Properties predicted by machine learning for known or invented materials.

According to ML-r²SCAN+U, the (10-14) surface of Mg3CaPtO6 (R-3c) (from the bulk band edges) has an ionisation energy of 5.04 eV.

At the ML-r²SCAN and r²SCAN+rVV10 level, monoclinic C6H8BKTe4 (C2/m) shows an electronic dielectric constant of 5.21.

At the ML-r²SCAN+rVV10 level, the HfSiS/single-layer MoS2 contact shows an unrelaxed work of separation W_sep of 0.30 J/m2.

According to ML-r²SCAN with HSE06's shift, amorphous Al67Mg20Si13 oxide (remark: a learned potential made the glass; this method failed a lab check) has an estimated Tauc-plot optical bandgap of 5.45 eV.

According to ML-DFT (r2SCAN), the neutral Ni vacancy in orthorhombic NdNi2In (Pmma) (nickel chemical potential at its upper limit) has an E_form of 0.71 eV.

According to ML-DFT (r2SCAN), monoclinic Sr3Ta2O7 (P21/m) has an E_f of -3.09 eV per atom.

According to ML-DFT (r2SCAN), the (0001) surface of Rb2MoO4 (P-3m1) has an ionisation energy of 5.72 eV.

According to ML-r²SCAN with HSE06 band edges, Hf3Si2 on 4H-SiC(000-1) (remark: this method failed a lab check) has an n-SBH of 1.09 eV.

At the ML-r²SCAN with HSE06's shift level, amorphous P47Al43Se10 oxide (remark: a learned potential made the glass; this method failed a lab check) shows an estimated Tauc-plot optical bandgap of 5.75 eV.

According to ML-DFT (r2SCAN), non-crystalline tungsten-aluminum-magnesium (71 at.% W, 22 at.% Al and 7 at.% Mg) (remark: a learned potential made the glass) has a density (d) of 14.21 g cm⁻³.

At the ML-DFT (r2SCAN) level, Mg2La on Si(001) shows an areal energy density of the interface of -0.19 J/m2.

According to ML-r²SCAN+rVV10, rhombohedral Sr3YSb3 (R-3c) has an electron effective mass m* of 0.72 m_e.

According to ML-r²SCAN+U, V2W3O14 (F-43m) has an estimated Eg of 2.10 eV.

According to ML-r²SCAN+rVV10, trigonal Ag2F(10-10) on a hexagonal ZnO(11-20) substrate (remark: this method failed a lab check) has a work of separation (WoS) of 1.35 J/m2.

According to ML-r²SCAN+rVV10, the (100) cubic NiCo2Te4 surface (Fd-3m) has a work function of 4.85 eV.

According to ML-DFT (r2SCAN), non-crystalline barium-zirconium-strontium-boron (64 at.% Ba, 20 at.% Zr, 9 at.% Sr and 7 at.% B) (remark: a learned potential made the glass) has an energy of formation of 0.00 eV per atom.